{"formula": "face-centered cubic aluminium", "case": "dilute Mo impurity", "xc": "ML-r2SCAN meta-GGA", "solution energy relative to the elemental solute [eV]": -0.88}
{"formula": "Ir (iridium)", "sg": "I4/mmm, #139", "case": "dilute Ba impurity", "xc": "ML-r2SCAN meta-GGA", "solution energy relative to the elemental solute [eV]": 5.71}
{"formula": "Mn (elemental manganese)", "sg": "Fm-3m, #225", "case": "dilute Mg impurity", "xc": "ML-r2SCAN meta-GGA", "solution energy relative to the elemental solute [eV]": 0.35}
{"formula": "Cu", "sg": "Fm-3m", "case": "dilute W solute", "xc": "ML-r2SCAN meta-GGA", "solution energy relative to the elemental solute [eV]": 2.58}
{"formula": "Ti (titanium)", "sg": "Pm-3n, #223", "case": "dilute Si impurity", "xc": "ML-r2SCAN meta-GGA", "solution energy relative to the elemental solute [eV]": -1.58}
{"formula": "In", "sg": "P63/mmc", "case": "dilute Co solute", "xc": "ML-r2SCAN meta-GGA", "solution energy relative to the elemental solute [eV]": 1.53}
{"formula": "Ag (metallic silver)", "sg": "P63/mmc, #194", "case": "dilute Si impurity", "xc": "ML-r2SCAN+rVV10", "solution energy relative to the elemental solute [eV]": 0.79}
{"formula": "Rh (elemental rhodium)", "sg": "Fm-3m, #225", "case": "dilute Mn impurity", "xc": "ML-r2SCAN meta-GGA", "solution energy relative to the elemental solute [eV]": -0.84}
{"formula": "Sb", "sg": "R-3m", "case": "dilute Ru solute", "xc": "ML-r2SCAN+rVV10", "solution energy relative to the elemental solute [eV]": 1.32}
{"formula": "Zr (zirconium)", "sg": "P63/mmc, #194", "case": "dilute Cu impurity", "xc": "ML-r2SCAN meta-GGA", "solution energy relative to the elemental solute [eV]": 0.58}
{"formula": "Pt (platinum)", "sg": "P63/mmc, #194", "case": "dilute Mn impurity", "xc": "ML-r2SCAN meta-GGA", "solution energy relative to the elemental solute [eV]": -2.09}